Task: estimate the ML-r²SCAN+U result for Ca2MnHfO6 (P21/c) (remark: without LO-TO splitting).
Answer: highest-frequency Γ mode without LO–TO splitting 787 cm-1

Q: What does ML-r²SCANh give for CsNO3 (Pnma) (remark: without LO-TO splitting)?
A: The highest-frequency Γ mode without LO–TO splitting is 1448 cm-1.

Q: What does ML-r²SCAN+U give for FeMgTaO6 (P4_2nm, tetragonal) (remark: without LO-TO splitting)?
A: The highest-frequency Γ mode without LO–TO splitting is 826 cm-1.

Task: estimate the ML-r²SCAN+rVV10 result for Si(SCN)2 (C2/c) (remark: without LO-TO splitting).
Answer: highest-frequency Γ mode without LO–TO splitting 2267 cm-1

Task: estimate the ML-r²SCAN result for Dy2Se2S (P-3m1, trigonal) (remark: without LO-TO splitting).
Answer: highest-frequency Γ mode without LO–TO splitting 258 cm-1

Q: What does ML-r²SCAN give for Ba4Ta2TeO12 (R3m) (remark: without LO-TO splitting)?
A: The highest-frequency Γ mode without LO–TO splitting is 844 cm-1.

Q: What does ML-r²SCAN0 give for Rb6CuSi2O8 (P-4, tetragonal) (remark: without LO-TO splitting)?
A: The highest-frequency Γ mode without LO–TO splitting is 978 cm-1.

Q: What does ML-r²SCAN give for Ba2BiGa11O20 (Cm, monoclinic) (remark: without LO-TO splitting)?
A: The highest-frequency Γ mode without LO–TO splitting is 810 cm-1.

Q: What does ML-r²SCAN give for LuBr3 (R-3c, rhombohedral) (remark: without LO-TO splitting)?
A: The highest-frequency Γ mode without LO–TO splitting is 195 cm-1.

Task: estimate the ML-r²SCAN+rVV10 result for Ca2HgN (Cmcm, orthorhombic) (remark: without LO-TO splitting).
Answer: highest-frequency Γ mode without LO–TO splitting 445 cm-1

Task: estimate the ML-r²SCAN result for Mn2Pd3S6 (Pmma) (remark: without LO-TO splitting).
Answer: highest-frequency Γ mode without LO–TO splitting 385 cm-1

Task: estimate the ML-r²SCAN result for SrW2TeO9 (P2_1/c, monoclinic) (remark: without LO-TO splitting).
Answer: highest-frequency Γ mode without LO–TO splitting 958 cm-1

Task: estimate the ML-r²SCAN result for GaRhO3 (P2_1/m, monoclinic) (remark: without LO-TO splitting).
Answer: highest-frequency Γ mode without LO–TO splitting 719 cm-1

Task: estimate the ML-r²SCAN+U result for Li4Ge9O20 (P1, triclinic) (remark: without LO-TO splitting).
Answer: highest-frequency Γ mode without LO–TO splitting 955 cm-1

Q: What does ML-r²SCAN give for Mg3ZnC3 (Cmcm, orthorhombic) (remark: without LO-TO splitting)?
A: The highest-frequency Γ mode without LO–TO splitting is 1286 cm-1.

Q: What does ML-r²SCAN+U+rVV10 give for VZn3RhO9 (P2_1, monoclinic) (remark: without LO-TO splitting)?
A: The highest-frequency Γ mode without LO–TO splitting is 906 cm-1.

Task: estimate the ML-r²SCANh result for Sm3AuO6 (P-1, triclinic) (remark: without LO-TO splitting).
Answer: highest-frequency Γ mode without LO–TO splitting 649 cm-1

Q: What does ML-r²SCAN+U give for CaMg3Zr3O11 (I41/a) (remark: without LO-TO splitting)?
A: The highest-frequency Γ mode without LO–TO splitting is 771 cm-1.

Q: What does ML-r²SCAN+U+rVV10 give for ScCrAg2Cl8 (P-1, triclinic) (remark: without LO-TO splitting)?
A: The highest-frequency Γ mode without LO–TO splitting is 353 cm-1.

Q: What does ML-r²SCANh give for CuAlGeS4 (I-4, tetragonal) (remark: without LO-TO splitting)?
A: The highest-frequency Γ mode without LO–TO splitting is 447 cm-1.

Task: estimate the ML-r²SCAN result for Ca5CoO6 (P-1, triclinic) (remark: without LO-TO splitting).
Answer: highest-frequency Γ mode without LO–TO splitting 502 cm-1

Q: What does ML-r²SCAN give for SrRu6O12 (P4/n) (remark: without LO-TO splitting)?
A: The highest-frequency Γ mode without LO–TO splitting is 721 cm-1.

Task: estimate the ML-r²SCAN+rVV10 result for RbAgUSe3 (Cmcm, orthorhombic) (remark: without LO-TO splitting).
Answer: highest-frequency Γ mode without LO–TO splitting 196 cm-1

Task: estimate the ML-r²SCAN result for NaGe2N3 (Cmc2_1, orthorhombic) (remark: without LO-TO splitting).
Answer: highest-frequency Γ mode without LO–TO splitting 908 cm-1